# Estimates from a network trained on simulations for materials that may not exist

Compound  Space group  Method  Estimated electronic band gap Eg with SOC included [eV]
BiMgAs2O6  No. 146  ML-r2SCAN+U  2.30